Crystal, Space group, System, Functional, Remark, Result
La6In2Cu3Sb6As2Pt7, #25, -, ML-r²SCAN+rVV10, -, estimated band gap 0.00 eV
Ba2EuV2O8, R-3m, -, ML-r2SCAN, -, mean electron effective mass 1.94 electron masses
tetragonal TiH2(112)/cubic SnF3(100) contact, -, -, ML-r²SCAN+rVV10 with HSE06 band edges, this method failed a lab check, electron barrier 0.83 eV
SnCoBi2O6, #166, -, ML-r²SCAN+U, -, hole mass 5.2 m_e
Mo8Nb, #139, -, ML-r2SCAN, -, formation energy -0.03 eV per atom
Cu12La9Sb8P4, #44, -, ML-r2SCAN, -, estimated band gap 0.00 eV
Be2TeSe, #122, -, ML-r2SCAN, without LO-TO splitting, highest zone-center phonon frequency 558 cm⁻¹
Sb2Co3Si3N8, P1, -, ML-r2SCAN, -, estimated band gap 0.05 eV
amorphous Ge0.7Hf0.3O2 on GaN, -, -, ML-r²SCAN with hybrid band edges, a learned potential made the glass; this method failed a lab check, electron barrier 1.36 eV
amorphous 25Al2O3·41.2SiO2·33.8TiO2, -, -, ML-r²SCAN+rVV10, a learned potential made the glass, formation energy -3.12 eV/atom
LiGa5Se8, P4/mmm, -, ML-r2SCAN, -, plasma frequency 1.30 eV
PtNa2Se2, #71, -, ML-HSE06, -, electronic permittivity 6.04
amorphous 70.8ZnO·26.7HfO2·2.6Al2O3, -, -, ML-r2SCAN, a learned potential made the glass, static dielectric constant 14.9
CuGdCaSeS2, #63, (131) slab, ML-r2SCAN, -, ionization potential 4.58 eV
Sr0.5Pb0.5Sn0.75Ti0.25O3/Sr0.5Ca0.5HfO3 on a (001) SrTiO3 substrate, -, -, an ML model of a dielectric-dependent hybrid + spin-orbit coupling, this method failed a lab check, electron barrier from the first layer into the second 1.49 eV
ML TiS3 in contact with Al(110), -, -, ML-r²SCAN+rVV10 with HSE06 band edges, this method failed a lab check, electron barrier 0.12 eV